Estimated by a model fitted to DFT

InGaZnO4 (P2/m), silicon replacing an indium atom paired with zirconium at a gallium site, an ordered alloy by ML-estimated HSE06 → binding energy of the complex formed via Si_In(+1) + Zr_Ga(+1) → Si_In–Zr_Ga(+2) -0.05 eV
wurtzite GaN, first-neighbour pair formed by the Li interstitial and interstitial K by ML-estimated HSE06 → binding energy (positive if they attract) (Fermi level at mid-gap) -0.28 eV
HfO2 (Pca21), P_int with charge +3, polar orthorhombic by estimated r2SCAN → long-range migration barrier 1.46 eV
CuAu-I ordered InGaAs2 (P-4m2), substitutional B on the Ga sublattice paired with substitutional Na on the Ga sublattice, an ordered alloy by estimated HSE06 → pair binding energy for a Fermi level at the valence band's top 0.33 eV
HfZrO4 (Pc), first-neighbour pair formed by the Ca_Hf substitutional defect and one Mn atom in an interstitial position, an ordered alloy by ML-estimated HSE06 (remark: shallow levels aren't counted) → +1/0 ionization level above the VBM 2.55 eV
Y2O3, +2 state of the S interstitial, bixbyite by ML-predicted r2SCAN → activation energy for migration 1.77 eV
TiO2 (P42/mnm), F migration by the interstitial mechanism, rutile, charge +1 by ML-r2SCAN → migration barrier 1.58 eV
silicon, complex of F at an interstitial site and Mn at an interstitial site at nearest-neighbour separation by ML-estimated HSE06 (remark: shallow levels aren't counted) → ε(+2/+1) above the valence band maximum 0.09 eV
hexagonal La2O3, Ta_La-Zr_La complex by surrogate HSE06 → binding energy (positive if they attract) (Ta_La(-2) + Zr_La(-1) → Ta_La–Zr_La(-3)) 0.36 eV
diamond-cubic Ge (Fd-3m), complex of a Ga_Ge substitution and a Na_i interstitial by ML-estimated HSE06 → charge-neutral pair binding energy 1.15 eV
wurtzite AlN (P63mc), boron on the aluminum site next to antimony replacing an aluminum atom by ML-predicted HSE06 (remark: shallow levels aren't counted) → transition level below conduction band (0/-2) 0.32 eV
zinc-blende GaAs (F-43m), Si_Ga-Co_i complex by ML-estimated HSE06 (remark: shallow levels aren't counted) → transition level below conduction band (+2/0) 0.09 eV
3C-SiC (F-43m), interstitial Na beside a Li interstitial by ML-HSE06 → equilibrium binding energy at mid-gap -0.28 eV
α-Al2O3 (R-3c), first-neighbour pair formed by substitutional C on the Al site and Cu at a site normally held by Al by surrogate HSE06 (remark: shallow levels aren't counted) → transition level above valence band (-3/-5) 6.66 eV
cubic BAs, Ti_B-C_i complex by ML-HSE06 → energy lowering upon pairing, Ti_B(+1) + C_i(0) → Ti_B–C_i(+1) 0.58 eV
beta-Si3N4, S_N-Mn_i complex by estimated HSE06 (remark: shallow levels aren't counted) → ε(+2/+1) − E_V 2.23 eV
MgO (Fm-3m), extra N atom between lattice sites as a nearest neighbour of Sc on the Mg sublattice by ML-predicted HSE06 → stabilization energy of the pair in Sc_Mg(0) + N_i(-1) → Sc_Mg–N_i(-1) 0.7 eV
ZnO, F atom at an interstitial site carrying total charge +1, wurtzite by ML-estimated HSE06 → migration barrier 1.69 eV
zinc-blende GaSb, diffusing Ar interstitials [0] by ML-r2SCAN → migration barrier 0.97 eV
zinc-blende ZnSe, first-neighbour pair formed by substitutional In on the Zn site and an interstitial Cu atom by estimated HSE06 → association energy for In_Zn(+1) + Cu_i(-1) → In_Zn–Cu_i(0) 0.64 eV
c-BN, nearest-neighbour configuration of a single In atom replacing B and one In atom in place of a host B atom by ML-predicted HSE06 → binding energy for In_B(0) + In_B(+1) → In_B–In_B(+1) 0.01 eV
C (Fd-3m), tin atom occupying a carbon site next to a Mn_i interstitial by ML-predicted HSE06 → binding energy associated with Sn_C(0) + Mn_i(+1) → Sn_C–Mn_i(+1) 0.72 eV
bixbyite In2O3, Fe_In-I_O complex by estimated HSE06 (remark: shallow levels aren't counted) → transition level above valence band (+3/+1) 0.68 eV
ZrSiO4 (I41/amd), first-neighbour pair formed by the Te-on-O substitution and the Sc_Si substitutional defect by ML-estimated HSE06 → binding energy (positive if they attract) (Fermi level at the valence band's top) 3.22 eV
zircon-type HfSiO4, Al on Si's site next to Nb on Hf's site by estimated HSE06 → binding energy (positive if they attract) (Al_Si(0) + Nb_Hf(+1) → Al_Si–Nb_Hf(+1)) 0.19 eV
monoclinic ZrO2, vanadium in an interstitial position adjacent to the Zr vacancy by surrogate hybrid DFT (HSE06) → binding energy (positive if they attract) (between neutral defects) 7.96 eV
bixbyite Sc2O3, Br(i) [-1] by estimated HSE06 → kinetic barrier to long-range diffusion 1.64 eV
cubic GaP, complex of a Cd_Ga substitution and an O_i interstitial by ML-estimated HSE06 → binding energy with pair and constituents neutral -0.04 eV
alpha-quartz SiO2 (P3221), empty Si lattice site as a nearest neighbour of Be at an interstitial site by estimated HSE06 → binding energy (positive if they attract) (between neutral defects) 7.1 eV
2H-MoS2 (P63/mmc), one Ga atom in place of a host Mo atom and a single Cl atom replacing S on neighbouring sites by ML-predicted HSE06 (remark: shallow levels aren't counted) → transition level above valence band (0/-1) 0.05 eV
rutile SnO2, complex of a single Ti atom replacing Sn and one F atom in an interstitial position at nearest-neighbour separation by estimated HSE06 → binding energy for Ti_Sn(0) + F_i(-1) → Ti_Sn–F_i(-1) 0.33 eV
rutile GeO2, 0 state of the interstitial Mn atom by estimated r2SCAN → activation energy for migration 0.37 eV